These calculated values have been blurred a little, so none is exact

Crystal & Space group & Case & Theory & Migration barrier (along [0 1 0]) [eV] \\
\hline
θ-Al₂O₃ & No. 12 & Arᵢ migration, q=0 & approximate r²SCAN & 0.18 \\